Formula  Space group  Case  Functional  Remark  Result
CaCu2Sn2  I4/mmm  (110) slab  ML-r2SCAN meta-GGA  -  workfunction 4.0 eV
Ce3V3Ag6Ge6As2  P1  -  ML-r2SCAN meta-GGA  -  G 42 GPa
Zr0.9La0.1O1.95/InGaP2  -  -  ML-r2SCAN with hybrid band edges  a learned potential made the glass; this method failed a lab check  conduction band offset (CBO, Zr0.9La0.1O1.95 relative to InGaP2) 1.5 eV
Fm-3m Li2O(111) on I-42d AgAlO2(110)  -  -  ML-r2SCAN+rVV10 with HSE06 band edges  -  hole barrier from Li2O into AgAlO2 -0.1 eV
S7O6F30  R-3  -  ML-r2SCAN+rVV10  -  estimated energy gap 7.0 eV
zinc silicate  Pnma  As on the Si site (As_Si)  ML-r2SCAN with HSE06 band edges  further charges may be stable  (+1/0) thermodynamic transition level above the valence band edge 3.8 eV
HfTaN3  R3c  Fe on Hf's site  ML-DD-RSH-CAM  further charges may be stable  (+1/0) thermodynamic transition level above the valence band edge 0.3 eV
TlCdInBr4  P21/m  Al on the Tl site (Al_Tl)  ML-HSE06 hybrid DFT  further charges may be stable  acceptor ionization energy (0/-1) 2.6 eV
1L PdS2/RuAl(110) interface  -  -  ML-r2SCAN+rVV10 with HSE06 band edges  this method failed a lab check  φBn 0.8 eV
Ge3O3N2  Cm  P on Ge's site  ML-HSE06 hybrid DFT  further charges may be stable  (+1/0) thermodynamic transition level above the valence band edge 3.7 eV
La2GaN3  C2/c  -  ML-r2SCAN meta-GGA  without LO-TO splitting  highest-frequency Γ mode without LO–TO splitting 749 cm-1
amorphous Zn74Ga19In7 oxide  -  -  ML-r2SCAN+rVV10  a learned potential made the glass  elastic modulus 93 GPa
Ba4AgBi  C2/c  -  ML-r2SCAN meta-GGA  -  Drude plasma frequency 1.4 eV
silicon-antimony-selenium glass (13 at.% Si, 22 at.% Sb and 65 at.% Se)  -  -  ML-r2SCAN+D3  a learned potential made the glass  energy of formation (E_form) -0.3 eV/atom
GaAs0.5P0.5/AlP on Ge(110)  -  -  ML-HSE06 + SOC  this method failed a lab check  hole barrier from GaAs0.5P0.5 into AlP 0.8 eV
Mg5InSn4  P4/mmm  -  ML-r2SCAN meta-GGA  -  heat of formation -0.1 eV/atom